Surrogate-model predictions

{"formula": "interface between Pt(111) and aluminium diboride-structured YB2(10−11)", "xc": "ML-estimated r2SCAN+rVV10", "remark": "this method has passed no lab check, and failed one on pairs that react", "work of separation [J m-2]": 4.08}
{"formula": "P2_1/c Pt5Se4(001) grown on Pnnm Pd2B(010)", "xc": "ML-estimated r2SCAN+rVV10", "work of separation [J m-2]": 1.85}
{"formula": "P-3m1 MgAl2C2(10-11) grown on P-3m1 BaMg2P2(10-11)", "xc": "ML-estimated r2SCAN+rVV10", "work of separation [J m-2]": 0.86}
{"formula": "Pnma Pt2Ge3(001) grown on I4/m Ga2Te5(100)", "xc": "ML-estimated r2SCAN+rVV10", "remark": "this method failed a lab check: work of separation", "work of separation [J m-2]": 0.71}